ML estimates (not first-principles results)

compound; symmetry; system; functional; swap energy ΔE_swap for two nearby atoms [eV]
strontium monogermanide (SrGe); Cmcm; Sr–Ge antisite pair, charge: 0; ML-r2SCAN meta-GGA; 4.89
Zn6Pt5; C2/m; Zn and Pt on each other's sites, charge: 0; ML-r2SCAN meta-GGA; 0.70
Ge2La4Ti3; P-62m; La–Ge antisite pair, charge: 0; ML-r2SCAN meta-GGA; 2.17
Ir2Te3; Pbcn; Ir and Te on each other's sites, charge: 0; ML-r2SCAN meta-GGA; 4.23